Ag1 Br9 Hf1 Rb2 Sr1 in No. 2 by ML-r²SCAN+rVV10 shifted to the HSE06 gap -> photon energy hν at the 10 per micron onset of direct absorption 4.32 eV
Mg6 Mn2 Sc13 Zn9 in No. 147 by ML-r2SCAN -> interband part of Im ε(ω) at a photon energy of 5 eV 6.66
C5H6F2N2 in No. 72 by ML-r²SCAN+rVV10 -> mean atomic volume 9.29 Å^3/atom
Ca2 Cr1 F8 Sr1 in No. 146 by ML-r²SCAN+U -> highest magnetic moment on any atom 3.21 Bohr magnetons